Estimates for ideal, clean interfaces

ML-r²SCAN+rVV10 run on tetragonal AgInTe2 (110) on a monoclinic As2Te3 (001) substrate finished: ideal work of separation = 0.33 J/m^2
ML-r²SCAN+rVV10 run on cubic LiZn (110) on a tetragonal Mg2NF (001) substrate (remark: this method failed a lab check: work of separation) finished: ideal work of separation = 0.97 J/m^2
ML-r²SCAN+rVV10 run on orthorhombic Pd3Te2 (010) on a cubic AlSb (100) substrate (remark: this method failed a lab check: work of separation) finished: ideal work of separation = 1.7 J/m^2
ML-r²SCAN+rVV10 run on P-62m CaP(10-10) on P42/mnm NiF2(100) finished: ideal work of separation = 1.53 J/m^2
ML-r²SCAN+rVV10 run on cubic TiRe (110) on a TiO2 (110) [P42/mnm] substrate (remark: this method failed a lab check: work of separation) finished: ideal work of separation = 2.46 J/m^2
ML-r²SCAN+rVV10 run on tetragonal SrO2 (001) on a tetragonal RuIn3 (101) substrate finished: ideal work of separation = 1.15 J/m^2
ML-r²SCAN+rVV10 run on P63/mmc Ta3AlC2(0001) on Fm-3m MgS(100) (remark: this method failed a lab check: work of separation) finished: ideal work of separation = 1.62 J/m^2
ML-r²SCAN+rVV10 run on orthorhombic Cu3Ge (001) on a hexagonal TaB2 (10-11) substrate finished: ideal work of separation = 2.59 J/m^2